# Approximate values from a learned model for real and hypothetical materials

formula & space group & theory & remark & result \\
\hline
interface of gallium arsenide with In0.0625Al0.9375As0.3125P0.6875 on GaAs(110) & - & ML-HSE06+SOC & this method failed a lab check & valence-band edge of GaAs above that of In0.0625Al0.9375As0.3125P0.6875 0.8 eV \\
amorphous P56Al44 oxide & - & ML-r2SCAN meta-GGA & a learned potential made the glass & dielectric constant κ (static) 4.8 \\
VRuPd & Cmc21, orthorhombic & ML-r2SCAN meta-GGA & - & plasma energy ħω_p 3.6 eV \\
Al3Sc(111) on In2O3(11−20) (corundum structure) & - & ML-r2SCAN+rVV10 & this method failed a lab check & work of separation 2.3 J/m² \\
TaFe7 & P4/mmm, tetragonal & ML-r2SCAN meta-GGA & - & bulk resistivity at room temperature 27 μΩ-cm \\
amorphous Al68Ge32 oxide & - & ML-r2SCAN+rVV10 & a learned potential made the glass & formation energy per atom (E_form) -2.7 eV/atom \\
La3Zn2In3 & C2/m, monoclinic & ML-r2SCAN meta-GGA & - & plasma energy ħω_p 2.6 eV \\
Pbam Bi2Al4O9(010) on Fm-3m TiN(100) & - & ML-r2SCAN+rVV10 & this method failed a lab check & work of separation 0.7 J/m² \\